Machine-learning estimates, not calculations

tetragonal platinum(II) sulfide (101)/scheelite-type hafnium germanate (001) junction
functional: estimated r²SCAN+rVV10
W$_{sep}$: 0.5 J m⁻²

Fm-3m HfB12(100) on R-3c InF3(10-14)
functional: estimated r²SCAN+rVV10
remark: this method failed a lab check: work of separation
W$_{sep}$: 2.19 J m⁻²

P-6m2 WC(10-11) on P-6m2 TaN(11-20)
functional: estimated r²SCAN+rVV10
W$_{sep}$: 4.46 J m⁻²

hafnium oxide (110) (polar orthorhombic hafnia structure)–zirconium(0001) interface
functional: estimated r²SCAN+rVV10
remark: this method failed a lab check: a work of adhesion's change between two substrates
W$_{sep}$: 2.43 J m⁻²

tetragonal tantalum dioxide (100)/cubic LaPd$_3$(111) junction
functional: estimated r²SCAN+rVV10
W$_{sep}$: 1.7 J m⁻²

tetragonal copper(I) sulfide (100)/cubic aluminum phosphide (110) junction
functional: estimated r²SCAN+rVV10
W$_{sep}$: 0.92 J m⁻²

cubic SrMg(100)/β-Mo$_2$N(001) junction
functional: estimated r²SCAN+rVV10
W$_{sep}$: 2.75 J m⁻²

P63/mmc AlTi4N3(0001) on P42/nmc HfO2(100)
functional: estimated r²SCAN+rVV10
remark: this method failed a lab check: work of separation
W$_{sep}$: 2.55 J m⁻²